# A fitted model's guesses

We ran ML-r2SCAN meta-GGA on the (131) surface of orthorhombic NiMn2O3 [Cmmm] (from the bulk band edges) and found that its IP is 4.1 eV.
When the (111) surface of Mg6Se5S [C2/m] (from the bulk band edges) is calculated with ML-r2SCAN meta-GGA, the IP is 5.4 eV.
We ran ML-r2SCAN meta-GGA on the (10-12) surface of Ca3Mg2Cu2As4 [P-3m1] (from the bulk band edges) and found that its IP is 3.2 eV.
When the (012) surface of orthorhombic MgH4C4O6 [I222] (from the bulk band edges) is calculated with ML-r2SCAN meta-GGA, the IP is 7.4 eV.
When the (110) surface of tetragonal Cu2Cd3Ge2S8 [P-4] (from the bulk band edges) is calculated with ML-HSE06 hybrid DFT, the IP is 6.3 eV.
When the (010) surface of triclinic Ba2Sn(Se4)(OH)6·6H2O [P-1] (from the bulk band edges) is calculated with ML-r²SCAN+rVV10, the IP is 4.7 eV.
When the (010) surface of monoclinic C6H4BrNO2Pb [C2/c] (from the bulk band edges) is calculated with ML-r2SCAN meta-GGA, the IP is 6.2 eV.
We ran ML-r2SCAN meta-GGA on the (001) surface of monoclinic Ca2LaBiO6 [C2/c] (from the bulk band edges) and found that its IP is 5.3 eV.
We ran ML-HSE06 hybrid DFT on the (210) surface of orthorhombic AgSbAs2Se7 [Pnma] (from the bulk band edges) and found that its IP is 5.6 eV.
We ran ML-HSE06 hybrid DFT on the (010) surface of monoclinic CuMgP2O7 [P21/c] (from the bulk band edges) and found that its IP is 8.5 eV.
When the (110) surface of monoclinic MgNi2W3O12 [P2/c] (from the bulk band edges) is calculated with ML-HSE06 hybrid DFT, the IP is 9.1 eV.
When the (331) surface of cubic Rb2TaCl6 [Fm-3m] (from the bulk band edges) is calculated with ML-r²SCAN+rVV10, the IP is 4.3 eV.